## F-43m AlAs(100) on P21/c Pt5Se4(001)
ML-r2SCAN+rVV10 results
remark: this method failed a lab check
ideal work of separation: 1.4 J/m²

## Fm-3m Ba2MgWO6(110) on F-43m CdS(110)
ML-r2SCAN+rVV10 results
remark: this method failed a lab check
ideal work of separation: 0.7 J/m²

## Pnma LaInO3(001) on Pm-3m KZnF3(110), fit 2
ML-r2SCAN+rVV10 results
remark: this method failed a lab check
ideal work of separation: 2.1 J/m²

## LaRh2(111) (Fd-3m) on a GeSe(001) (Pnma) substrate
ML-r2SCAN+rVV10 results
remark: this method failed a lab check
ideal work of separation: 2.3 J/m²

## InGaO3(0001) (P6_3/mmc) on an YTaO4(001) (P2/c) substrate
ML-r2SCAN+rVV10 results
remark: this method failed a lab check
ideal work of separation: 1.7 J/m²

## TiSi2(021) (Cmcm) on a Ga2Se3(010) (Cc) substrate
ML-r2SCAN+rVV10 results
remark: this method failed a lab check
ideal work of separation: 0.8 J/m²

## Ag(100) (Fm-3m) on a Mg2Si(111) (Fm-3m) substrate
ML-r2SCAN+rVV10 results
remark: this method failed a lab check
ideal work of separation: 1.3 J/m²

## HoMg(110) (Pm-3m) on a CuGaS2(110) (I-42d) substrate
ML-r2SCAN+rVV10 results
remark: this method failed a lab check
ideal work of separation: 2.4 J/m²

## TiRu(100) (Pm-3m) on a CuAlS2(101) (I-42d) substrate
ML-r2SCAN+rVV10 results
remark: this method failed a lab check
ideal work of separation: 2.5 J/m²

## NbP(103) (I4_1md) on a MnSe(100) (Fm-3m) substrate
ML-r2SCAN+rVV10 results
remark: this method failed a lab check
ideal work of separation: 0.9 J/m²

## Ti3Al(10-10) (P6_3/mmc) on a Ba4As2O(001) (I4/mmm) substrate
ML-r2SCAN+rVV10 results
remark: this method failed a lab check
ideal work of separation: 1.5 J/m²

## BaWO4(101) (I4_1/a) on a RuSi(110) (P2_13) substrate
ML-r2SCAN+rVV10 results
remark: this method failed a lab check
ideal work of separation: 0.8 J/m²

## Ho(0001) (P6_3/mmc) on a TiS2(0001) (P-3m1) substrate
ML-r2SCAN+rVV10 results
remark: this method failed a lab check
ideal work of separation: 3.1 J/m²

## CaCd2As2(10-11) (P-3m1) on a LaNbO4(110) (C2/c) substrate
ML-r2SCAN+rVV10 results
remark: this method failed a lab check
ideal work of separation: 0.8 J/m²

## Pd(111) (Fm-3m) on a TiN(100) (Fm-3m) substrate
ML-r2SCAN+rVV10 results
remark: this method failed a lab check
ideal work of separation: 2.6 J/m²

## R-3m Sb2Te3(0001) on P-3m1 Ni2In3(0001)
ML-r2SCAN+rVV10 results
remark: this method failed a lab check
ideal work of separation: 0.8 J/m²

## RbAgO(100) (I4/mmm) on a Mg3P2(100) (Ia-3) substrate
ML-r2SCAN+rVV10 results
remark: this method failed a lab check
ideal work of separation: 1.1 J/m²

## Nb(110) (Im-3m) on a Si3Ge(112) (P-4m2) [diamond structure (110)] substrate
ML-r2SCAN+rVV10 results
remark: this method failed a lab check
ideal work of separation: 3.7 J/m²

## RbLuSe2(0001) (R-3m) on a Mo2N(001) (I4_1/amd) substrate, coincidence cell 3
ML-r2SCAN+rVV10 results
remark: this method failed a lab check
ideal work of separation: 0.4 J/m²

## SnO(001) (P4/nmm) on a PbTi3O7(001) (P2_1/m) substrate
ML-r2SCAN+rVV10 results
remark: this method failed a lab check
ideal work of separation: 0.5 J/m²

## Ca2Si(100) (Pnma) on a Sr2ZnN2(110) (I4/mmm) substrate
ML-r2SCAN+rVV10 results
remark: this method failed a lab check
ideal work of separation: 1.0 J/m²

## Ni(100) (Fm-3m) on a CaBr2(100) (Pnnm) substrate
ML-r2SCAN+rVV10 results
remark: this method failed a lab check
ideal work of separation: 0.8 J/m²

## RbTbS2(10-14) (R-3m) on a ZnO(10-10) (P6_3mc) substrate, coincidence cell 4
ML-r2SCAN+rVV10 results
remark: this method failed a lab check
ideal work of separation: 1.0 J/m²

## PbZrO3(001) (Pbam) on an InAs(100) (F-43m) substrate
ML-r2SCAN+rVV10 results
remark: this method failed a lab check
ideal work of separation: 1.0 J/m²

## WC(11-20) (P-6m2) on a CsPbBr3(010) (Pnma) substrate
ML-r2SCAN+rVV10 results
remark: this method failed a lab check
ideal work of separation: 1.3 J/m²

## ScS(100) (Fm-3m) on a ZrSi2(001) (Cmcm) substrate, coincidence cell 2
ML-r2SCAN+rVV10 results
remark: this method failed a lab check
ideal work of separation: 1.3 J/m²

## PbTe(110) (Fm-3m) on a GdAlO3(001) (Pnma) substrate
ML-r2SCAN+rVV10 results
remark: this method failed a lab check
ideal work of separation: 0.6 J/m²

## Bi3Se4(0001) (R-3m) on an YMg(110) (Pm-3m) substrate, coincidence cell 2
ML-r2SCAN+rVV10 results
remark: this method failed a lab check
ideal work of separation: 2.6 J/m²

## TiN(100) (Fm-3m) on a TaSe3(001) (P2_1/m) substrate
ML-r2SCAN+rVV10 results
remark: this method failed a lab check
ideal work of separation: 1.1 J/m²

## MgCN2(01-12) (R-3m) on a Ni3P(110) (I-4) substrate
ML-r2SCAN+rVV10 results
remark: this method failed a lab check
ideal work of separation: 0.8 J/m²

## C2/m HgCdO2(11-1) on P-4m2 HgCdTe2(100) [zincblende (110)]
ML-r2SCAN+rVV10 results
remark: this method failed a lab check
ideal work of separation: 0.5 J/m²

## KBr(110) (Fm-3m) on an InSb(111)A (F-43m) substrate
ML-r2SCAN+rVV10 results
remark: this method failed a lab check
ideal work of separation: 0.4 J/m²